Estimated by a model fitted to DFT

PbTe(110) (Fm-3m) deposited on Sr$_3$P$_2$O$_8$(01-12) (R-3m)
functional: ML-r2SCAN+rVV10
work of separation: 0.52 J/m²

F-43m GaSb(111)A on Fm-3m Mg2Ge(111)
functional: ML-r2SCAN+rVV10
work of separation: 0.99 J/m²

LaMg$_2$(111) (Fd-3m) deposited on ZrO$_2$(101) (P4$_2$/nmc)
functional: ML-r2SCAN+rVV10
remark: this method failed a lab check: work of separation
work of separation: 1.43 J/m²

HfPdSn(100) (F-43m) deposited on PbClF(001) (P4/nmm)
functional: ML-r2SCAN+rVV10
work of separation: 0.78 J/m²